Estimated by a model fitted to DFT

When the Si_Cd-V_Cd pair in zinc-blende CdTe is calculated with estimated HSE06 (remark: shallow levels aren't counted), the transition level above valence band (+2/0) is 0.12 eV.

When S in place of one C atom beside F replacing a C atom in 4H-SiC (space group P63mc) is calculated with estimated HSE06 (remark: shallow levels aren't counted), the transition level above valence band (+2/+1) is 2.04 eV.

We ran surrogate HSE06 on Ga at a Si site beside Be on the Si site in β-Si3N4 (remark: shallow levels aren't counted) and found that its E(0/-1) − E_VBM is 0.66 eV.

We ran ML-HSE06 on Se on O's site next to interstitial F in bixbyite In2O3 (remark: shallow levels aren't counted) and found that its transition level above valence band (+1/-1) is 1.85 eV.

When substitutional Li on the Zr site adjacent to one Ge atom in place of a host Zr atom in monoclinic ZrO2 (space group P21/c) is calculated with ML-HSE06 (remark: shallow levels aren't counted), the -1/-3 thermodynamic level (from VBM) is 1.87 eV.

We ran surrogate HSE06 on one F atom in place of a host N atom and an interstitial O atom on neighbouring sites in wurtzite GaN (remark: shallow levels aren't counted) and found that its transition level for +2/0 relative to the VBM is 0.79 eV.

When K occupying one W site paired with a single Re atom replacing W at nearest-neighbour distance in bulk 2H-WS2 is calculated with ML-HSE06 (remark: shallow levels aren't counted), the transition level above valence band (-1/-2) is 0.71 eV.

We ran surrogate HSE06 on a complex of the Al-on-Si substitution and the Be_i defect at nearest-neighbour separation in alpha-quartz SiO2 (remark: shallow levels aren't counted) and found that its transition level above valence band (+1/-1) is 6.19 eV.

We ran estimated HSE06 on a La_Si substitution next to rhenium in place of one hafnium atom in hafnon, HfSiO4 (remark: shallow levels aren't counted) and found that its transition level above valence band (-1/-2) is 5.64 eV.

We ran ML-estimated HSE06 on the nearest-neighbour pair of F occupying one O site and Te substituting for O in m-HfO2 (remark: shallow levels aren't counted) and found that its +5/+3 charge-state transition energy above the VBM is 1.09 eV.

When Ni at an interstitial site in the first coordination shell of one Mn atom in place of a host Al atom in wurtzite AlN (space group P63mc) is calculated with estimated HSE06 (remark: shallow levels aren't counted), the transition level above valence band (+1/0) is 1.88 eV.

We ran surrogate HSE06 on Nb on B's site next to Ti on B's site in cubic BN (remark: shallow levels aren't counted) and found that its thermodynamic +3/+2 level above the valence band is 1.8 eV.